Predictions of a model fitted to DFT for known or invented materials (not calculations).

We ran ML-r2SCAN meta-GGA on TiMgN2 (P21/m) and found that its energy of formation is -1.49 eV per atom.
We ran ML-r2SCAN+rVV10 on orthorhombic Zr6CuBi6S19Cl5 (Pmn21, orthorhombic) and found that its energy of formation is -1.23 eV per atom.
We ran ML-r2SCAN meta-GGA on orthorhombic AuCu3Sr2P4 (Pmc21, orthorhombic) and found that its energy of formation is -0.61 eV per atom.
When Sc2Au8Ga (Immm) is calculated with ML-r2SCAN meta-GGA, the energy of formation is -0.48 eV per atom.
When cubic Ga4In8TiV3 (Pm-3m, cubic) is calculated with ML-r2SCAN meta-GGA, the energy of formation is -0.08 eV per atom.
We ran ML-r2SCAN meta-GGA on monoclinic Cs3K2GeO3N2H3 (Pc, monoclinic) and found that its energy of formation is -1.06 eV per atom.
We ran ML-r2SCAN+rVV10 on monoclinic ordered Sr1.5Ca0.5Ni (C2/m, monoclinic) and found that its energy of formation is 0.00 eV per atom.
When TaWSbAl (Pmmm) is calculated with ML-r2SCAN meta-GGA, the energy of formation is 0.04 eV per atom.
When tetragonal SnAu4Y2Sb3 (P-4m2, tetragonal) is calculated with ML-r2SCAN+rVV10, the energy of formation is -0.50 eV per atom.
When Ta4V6Ni9W8N9 (C2/m) is calculated with ML-r2SCAN meta-GGA, the energy of formation is -0.65 eV per atom.
When orthorhombic ReAcRb2N4 (Pmn21, orthorhombic) is calculated with ML-r2SCAN meta-GGA, the energy of formation is -0.73 eV per atom.
We ran ML-r2SCAN meta-GGA on monoclinic SnPdAg2S4 (P2/m, monoclinic) and found that its energy of formation is -0.32 eV per atom.
When orthorhombic CuY18Sb3Te11As6 (Pmc21, orthorhombic) is calculated with ML-r2SCAN meta-GGA, the energy of formation is -1.60 eV per atom.
When tetragonal Ti2Sr2O5Cl2 (I4/mmm, tetragonal) is calculated with ML-r2SCAN+rVV10, the energy of formation is -3.30 eV per atom.
When hexagonal Sn3AgCo2Ge (P63/m, hexagonal) is calculated with ML-r2SCAN meta-GGA, the energy of formation is 0.09 eV per atom.
We ran ML-r2SCAN+U on orthorhombic Cu8Lu3O16 (Pna21, orthorhombic) and found that its energy of formation is -1.54 eV per atom.
When rhombohedral Hf2La4Na3KO12 (R3, rhombohedral) is calculated with ML-r2SCAN meta-GGA, the energy of formation is -3.18 eV per atom.
We ran ML-r2SCANh on K4Rb2Hg3O6 (Cc) and found that its energy of formation is -1.09 eV per atom.
When Sr2TiSe2S2 (I4/mmm) is calculated with ML-r2SCAN+rVV10, the energy of formation is -2.03 eV per atom.
When tetragonal HfGeVO6 (P42nm, tetragonal) is calculated with ML-r2SCAN+rVV10, the energy of formation is -2.77 eV per atom.
We ran ML-HSE06 hybrid DFT on monoclinic BiGaSr5O7 (P21/m, monoclinic) and found that its energy of formation is -2.39 eV per atom.
We ran ML-r2SCAN meta-GGA on monoclinic W2Y2Ge2C (C2/m, monoclinic) and found that its energy of formation is -0.55 eV per atom.
When orthorhombic Cr2Mg3F12 (P21212, orthorhombic) is calculated with ML-r2SCAN+rVV10, the energy of formation is -3.47 eV per atom.
We ran ML-rev-vdW-DF2 on InSbSe (P-3m1) and found that its energy of formation is -0.26 eV per atom.
When monoclinic WLaSr2 (P21/m, monoclinic) is calculated with ML-r2SCAN meta-GGA, the energy of formation is 0.19 eV per atom.
When monoclinic IrBiO3 (Cc, monoclinic) is calculated with ML-r2SCAN meta-GGA, the energy of formation is -0.97 eV per atom.
We ran ML-rev-vdW-DF2 on GeP2Se2O8F6 (P21/c) and found that its energy of formation is -1.90 eV per atom.
When triclinic Al6Ac2Si3N12 (P-1, triclinic) is calculated with ML-r2SCAN meta-GGA, the energy of formation is -1.53 eV per atom.
When GdYAg2O4 (P-3m1) is calculated with ML-r2SCAN meta-GGA, the energy of formation is -2.45 eV per atom.
We ran ML-r2SCAN meta-GGA on Y2MnAu3Si4 (P42/nnm) and found that its energy of formation is -0.60 eV per atom.
We ran ML-DFT (PBEsol) on trigonal V2NH2 (P-3m1, trigonal) and found that its energy of formation is -0.70 eV per atom.
We ran ML-HSE06 hybrid DFT on K3NdAs2S8 (C2/c) and found that its energy of formation is -1.01 eV per atom.